Machine-learning estimates for real and hypothetical materials (not simulated directly)

ML-r²SCAN+rVV10 predicts that the (101) surface of Ca4SnTe5 (P21/m) (from the bulk band edges) has an ionization potential (IP) of 4.51 eV.
ML-HSE06 predicts that the triclinic LaCoN₂ (001) surface (No. 2) (from the bulk band edges) has an ionization potential (IP) of 3.47 eV.
ML-HSE06 gives the trigonal Li₂BeCl₄ (101̄1) surface (No. 164) (from the bulk band edges) an ionization potential (IP) of 8.68 eV.
ML-HSE06 gives the tetragonal Ag₃PS₂ (001) surface (No. 97) (from the bulk band edges) an ionization potential (IP) of 5.61 eV.
ML-HSE06 predicts that the Fe-langasite Sr₃Fe₃SbSi₂O₁₄ (101̄0) surface (from the bulk band edges) has an ionization potential (IP) of 7.96 eV.
ML-HSE06 gives the orthorhombic NdBiO₂F₂ (310) surface (No. 58) (from the bulk band edges) (remark: 4f levels left out) an ionization potential (IP) of 6.80 eV.
ML-r²SCAN predicts that the monoclinic Na₄GaSi₂Ag₃O₉ (010) surface (No. 13) (from the bulk band edges) has an ionization potential (IP) of 4.53 eV.
ML-r²SCAN+rVV10 predicts that the rhombohedral Ga₉As₅Se₃S₄ (31̄2̄1) surface (No. 146) (from the bulk band edges) has an ionization potential (IP) of 5.80 eV.
ML-HSE06 predicts that the rhombohedral La₃Mg₂BPd₂O₁₂ (101̄4) surface (No. 148) (from the bulk band edges) has an ionization potential (IP) of 7.16 eV.
ML-r²SCAN+rVV10 predicts that the trigonal Zn₂SSe (112̄0) surface (No. 156) (from the bulk band edges) has an ionization potential (IP) of 6.01 eV.
ML-r²SCAN predicts that the (11-20) surface of CaZn7Se8 (P3m1) (from the bulk band edges) has an ionization potential (IP) of 5.66 eV.
ML-HSE06 gives the rhombohedral LiBa₃RuO₆ (101̄1) surface (No. 167) (from the bulk band edges) an ionization potential (IP) of 4.59 eV.
ML-r²SCAN predicts that the orthorhombic La₂Cr₃S₁₂ (010) surface (No. 60) (from the bulk band edges) has an ionization potential (IP) of 5.79 eV.
ML-HSE06 gives the cubic LaY₃Te₆ (111) surface (No. 206) (from the bulk band edges) an ionization potential (IP) of 5.57 eV.
ML-r²SCAN predicts that the tetragonal CoMnS₂ (110) surface (No. 122) (from the bulk band edges) has an ionization potential (IP) of 5.66 eV.
ML-r²SCAN gives the monoclinic CaBeB₂O₅ (010) surface (No. 14) (from the bulk band edges) an ionization potential (IP) of 7.10 eV.
ML-HSE06 predicts that the monoclinic AcGd₂TaNb₂O₁₂ (111̄) surface (No. 15) (from the bulk band edges) has an ionization potential (IP) of 7.21 eV.
ML-r²SCAN+rVV10 predicts that the trigonal SiSe₂ (011̄1) surface (No. 164) (from the bulk band edges) has an ionization potential (IP) of 6.06 eV.
ML-HSE06 gives the monoclinic SiTeS (312̄) surface (No. 12) (from the bulk band edges) an ionization potential (IP) of 5.84 eV.
ML-HSE06 gives the monoclinic Sr₅Al₆O₁₄ (201̄) surface (No. 14) (from the bulk band edges) an ionization potential (IP) of 6.46 eV.
ML-HSE06 gives the orthorhombic SrUTi₂O₈ (010) surface (No. 63) (from the bulk band edges) an ionization potential (IP) of 7.20 eV.
ML-HSE06 predicts that the monoclinic RaMo₂O₆ (001) surface (No. 12) (from the bulk band edges) has an ionization potential (IP) of 2.72 eV.
ML-HSE06 gives the tetragonal KNa₂PO₄ (001) surface (No. 121) (from the bulk band edges) an ionization potential (IP) of 5.20 eV.
ML-HSE06 predicts that the (103) surface of La3Nb2N5Se2 (I4/mmm) (from the bulk band edges) has an ionization potential (IP) of 4.76 eV.
ML-r²SCAN predicts that the orthorhombic Rb₅ZnGeBr₃ (001) surface (No. 51) (from the bulk band edges) has an ionization potential (IP) of 1.88 eV.
ML-r²SCAN predicts that the hexagonal LaGaCO (112̄0) surface (No. 186) (from the bulk band edges) has an ionization potential (IP) of 3.43 eV.
ML-r²SCAN predicts that the (210) surface of MoO2F2 (Pmc21) (from the bulk band edges) has an ionization potential (IP) of 9.41 eV.
ML-r²SCAN predicts that the tetragonal Ba₂Cs₂CoO₂S₂ (105) surface (No. 139) (from the bulk band edges) has an ionization potential (IP) of 2.79 eV.
ML-r²SCAN+rVV10 gives the tetragonal K₄AgBr₆ (113) surface (No. 128) (from the bulk band edges) an ionization potential (IP) of 5.53 eV.
ML-r²SCAN gives the monoclinic Na₂Se₂O₅ (201̄) surface (No. 11) (from the bulk band edges) an ionization potential (IP) of 6.05 eV.
ML-r²SCAN predicts that the monoclinic BaSiO₃ (111̄) surface (No. 15) (from the bulk band edges) has an ionization potential (IP) of 6.35 eV.
ML-r²SCAN predicts that the orthorhombic Na₄P₂O₇ (011) surface (No. 19) (from the bulk band edges) has an ionization potential (IP) of 5.75 eV.